According to ML-r²SCAN+rVV10, YAsS3 (001) in Pnma (from the bulk band edges) has a VBM depth below vacuum of 6.00 eV.
At the ML-HSE06 hybrid DFT level, P7H7NO5Nb (001) in P-1 (from the bulk band edges) shows a VBM depth below vacuum of 5.35 eV.